Estimated by a model fitted to DFT

Calculations on ScAlO3(100) deposited on RbBr(110) with ML-estimated r²SCAN+rVV10 yield a separation work of 0.89 J/m2.

Calculations on Ta(110) on Li3PO4(010) (lithiophosphate structure) with ML-estimated r²SCAN+rVV10 (remark: this method failed a lab check: a work of adhesion's change between two substrates) yield an ideal work of separation (W_sep) of 0.77 J/m2.

Calculations on P-3m1 PtTe2(0001) on Cmcm CaAg(001) with ML-estimated r²SCAN+rVV10 yield a separation work of 1.22 J/m2.

Calculations on Pnma Ru4Si3(001) on P63/mmc CuS(0001) with ML-estimated r²SCAN+rVV10 yield a separation work of 2.22 J/m2.

With ML-estimated r²SCAN+rVV10, we obtain for Nb2GaC(0001) deposited on CaMg2As2(0001) (remark: this method failed a lab check: work of separation) a separation work of 1.76 J/m2.

Calculations on ZrNi3(10-10) deposited on MgPd(111) with ML-estimated r²SCAN+rVV10 yield a separation work of 3.2 J/m2.

Calculations on I-4 Cu2ZnSnS4(100) on Fd-3m Si(100) with ML-estimated r²SCAN+rVV10 yield a separation work of 1.96 J/m2.

Calculations on Ti3SiC2(0001) deposited on BaAl2Te4(100) with ML-estimated r²SCAN+rVV10 (remark: this method failed a lab check: work of separation) yield a separation work of 2.19 J/m2.

Calculations on Pm-3m YbHg(110) on P4/mbm Ta3B2(110) with ML-estimated r²SCAN+rVV10 yield a separation work of 2.8 J/m2.

Calculations on Pt3Si(10-1) deposited on bcc W(100) with ML-estimated r²SCAN+rVV10 yield a separation work of 5.18 J/m2.

Calculations on InN(0001)B deposited on YVO4(100) with ML-estimated r²SCAN+rVV10 yield a separation work of 1.41 J/m2.

Calculations on Fe2B(001) deposited on VH2(111) with ML-estimated r²SCAN+rVV10 yield a separation work of 4.02 J/m2.

Calculations on Nb6C5(021) deposited on Si2N2O(100) with ML-estimated r²SCAN+rVV10 (remark: this method failed a lab check: work of separation) yield a separation work of 2.49 J/m2.

Calculations on Cu(001) in contact with Al-terminated AlB2(0001) (aluminium diboride type) with ML-estimated r²SCAN+rVV10 (remark: this method has passed no lab check, and failed one on pairs that react) yield an ideal work of separation (W_sep) of 3.42 J/m2.

Calculations on TiRe(100) deposited on CoSn2(110) with ML-estimated r²SCAN+rVV10 yield a separation work of 3.85 J/m2.

Calculations on MgCu2(111) deposited on InF3(01-12) with ML-estimated r²SCAN+rVV10 (remark: this method failed a lab check: work of separation) yield a separation work of 2.27 J/m2.

With ML-estimated r²SCAN+rVV10, we obtain for TaB(010) deposited on Fe3O4(110) a separation work of 3.84 J/m2.

Calculations on I41/amd Mo2N(101) on P42/nmc ZrO2(101) with ML-estimated r²SCAN+rVV10 (remark: this method failed a lab check: work of separation) yield a separation work of 2.23 J/m2.

With ML-estimated r²SCAN+rVV10, we obtain for Fm-3m DyH2(111) on Im-3m Mo(100) a separation work of 2.81 J/m2.

With ML-estimated r²SCAN+rVV10, we obtain for ZnTe(110) deposited on Gd2Sn2O7(110) a separation work of 0.39 J/m2.

With ML-estimated r²SCAN+rVV10, we obtain for cubic CdSe(110) deposited on rhombohedral CuAlO2(01-12) a separation work of 0.72 J/m2.

Calculations on TbZn(111) deposited on BaZrO3(100) with ML-estimated r²SCAN+rVV10 (remark: this method failed a lab check: work of separation) yield a separation work of 1.96 J/m2.

Calculations on CaPtO3(010) deposited on GdVO4(100) with ML-estimated r²SCAN+rVV10 yield a separation work of 1.21 J/m2.

With ML-estimated r²SCAN+rVV10, we obtain for B6As(10-11) deposited on cubic CdSe(110) a separation work of 1.46 J/m2.

With ML-estimated r²SCAN+rVV10, we obtain for SrMg(110) deposited on KSmS2(10-14) (remark: this method failed a lab check: work of separation) a separation work of 0.84 J/m2.

Calculations on P4/mmm NbIr(101) on P63/mmc Hf(10-11) with ML-estimated r²SCAN+rVV10 yield a separation work of 4.4 J/m2.

Calculations on In(001) deposited on Ti2AlN(0001) with ML-estimated r²SCAN+rVV10 yield a separation work of 3.03 J/m2.

With ML-estimated r²SCAN+rVV10, we obtain for Mo3Ge(100) deposited on BeSe(110) (remark: this method failed a lab check: work of separation) a separation work of 1.27 J/m2.

With ML-estimated r²SCAN+rVV10, we obtain for Pd(110) deposited on CaTi2O4(021) a separation work of 3.75 J/m2.

With ML-estimated r²SCAN+rVV10, we obtain for NbAu2(10-10) deposited on KO(111) (remark: this method failed a lab check: work of separation) a separation work of 3.65 J/m2.

Calculations on FePd(101) deposited on IrO2(110) with ML-estimated r²SCAN+rVV10 yield a separation work of 2.81 J/m2.

With ML-estimated r²SCAN+rVV10, we obtain for NiAl(110) in contact with InTaO4(−111) (wolframite type) (remark: this method failed a lab check: a work of adhesion's change between two substrates) an ideal work of separation (W_sep) of 1.28 J/m2.